Machine-learning estimates, not calculations

{"compound": "Fm-3m Fe3Al(100)/Fm-3m PmPo(100)", "method": "ML-predicted r2SCAN+rVV10", "interface separation energy [J/m^2]": 2.01}
{"compound": "P42/m La2Pd2O5(110)/Fd-3m ZnAl2O4(111)", "method": "ML-predicted r2SCAN+rVV10", "interface separation energy [J/m^2]": 2.96}
{"compound": "P63/mmc PtSb(10-10) on P6/mmm LaGa2(0001)", "method": "ML-predicted r2SCAN+rVV10", "interface separation energy [J/m^2]": 2.27}
{"compound": "Cmcm YSi(010) on Fm-3m Ni(111)", "method": "ML-predicted r2SCAN+rVV10", "interface separation energy [J/m^2]": 2.85}